Rough figures, taken from calculations and perturbed at random

compound; space group; system; method; transition level ε(0/2−) measured from the VBM [eV]
hafnium(IV) oxide; Pca2_1, orthorhombic; complex formed by a fluorine-for-oxygen substitution and a nitrogen-for-oxygen substitution (F_{O}–N_{O}); approximate HSE06; 6.08